Machine-learning estimates, not calculations

compound & method & remark & interfacial work of separation [J m-2] \\
\hline
Ca(100) (Fm-3m) on La$_{2}$O$_{2}$S(01-11) (P-3m1) & surrogate r²SCAN+rVV10 & this method failed a lab check: work of separation & 1.05 \\